Estimated by a model fitted to DFT

Crystal & Space group & Case & Theory & Result \\
\hline
zinc-blende AlAs & F-43m & Ca on Al's site next to Na on Al's site & ML-predicted HSE06 & binding energy (positive = bound) for Fermi level at the conduction band minimum -0.69 eV \\
ferroelectric orthorhombic hafnium oxide & - & $\mathrm{K_{Hf}}$–$\mathrm{F_{O}}$ & ML-estimated HSE06 & binding energy (positive = bound) for neutral defects 5.51 eV \\
bixbyite yttrium oxide & - & $\mathrm{V_{O}}$–$\mathrm{Sb_{Y}}$ & ML-predicted HSE06 & binding energy (positive = bound) for ($\mathrm{Sb_{Y}}$-$\mathrm{V_{O}}$)$^{4+}$ from $\mathrm{Sb_{Y}}^{2+}$ + $\mathrm{V_{O}}^{2+}$ -0.95 eV \\
diamond cubic silicon & Fd$\bar{3}$m & $\mathrm{Cr_{i}}$–$\mathrm{Se_{Si}}$ & estimated HSE06 & binding energy (positive = bound) for ($\mathrm{Se_{Si}}$-$\mathrm{Cr_{i}}$)$^{0}$ from $\mathrm{Se_{Si}}^{0}$ + $\mathrm{Cr_{i}}^{0}$ 0.98 eV \\
ZnO (zinc oxide) & P6$_{3}$mc & $\mathrm{Mo_{i}}$ migration, wurtzite, neutral & ML-estimated HSE06 & migration barrier 1.26 eV \\
HfZrO4 & Pc & Li on Zr's site next to Y on Zr's site, an ordered alloy & estimated HSE06 & binding energy (positive = bound) for ($\mathrm{Li_{Zr}}$-$\mathrm{Y_{Zr}}$)$^{+}$ from $\mathrm{Li_{Zr}}^{+}$ + $\mathrm{Y_{Zr}}^{0}$ 1.1 eV \\
SiO$_{2}$ (silica) & P3$_{2}$21 & oxygen-vacancy-assisted migration of oxygen-site arsenic, α-quartz, +1 charge state & ML-predicted r²SCAN & migration barrier 3.93 eV \\
4H-silicon carbide & - & $\mathrm{Pd_{C}}$–$\mathrm{Pd_{C}}$ & ML-predicted HSE06 & binding energy (positive = bound) for ($\mathrm{Pd_{C}}$-$\mathrm{Pd_{C}}$)$^{0}$ from $\mathrm{Pd_{C}}^{0}$ + $\mathrm{Pd_{C}}^{0}$ 1.18 eV \\
zinc blende boron nitride & - & $\mathrm{F_{N}}$–$\mathrm{F_{N}}$ & ML-estimated HSE06 & binding energy (positive = bound) for ($\mathrm{F_{N}}$-$\mathrm{F_{N}}$)$^{2-}$ from $\mathrm{F_{N}}^{2-}$ + $\mathrm{F_{N}}^{0}$ 2.07 eV \\
ZnTe (zinc telluride) & F$\bar{4}$3m & $\mathrm{H_{i}}$ migration, zinc-blende, +1 charge state & ML-HSE06 & migration barrier 0.51 eV \\
Al$_{2}$O$_{3}$ (alumina) & R$\bar{3}$c & $\mathrm{Ru_{i}}$ migration, corundum, +4 charge state & ML-predicted r²SCAN & migration barrier 4.59 eV \\
monoclinic zirconia & P2$_{1}$/c & $\mathrm{W_{Zr}}$–$\mathrm{Nb_{Zr}}$ & ML-estimated HSE06 & binding energy (positive = bound) for ($\mathrm{Nb_{Zr}}$-$\mathrm{W_{Zr}}$)$^{0}$ from $\mathrm{Nb_{Zr}}^{0}$ + $\mathrm{W_{Zr}}^{0}$ 0.09 eV \\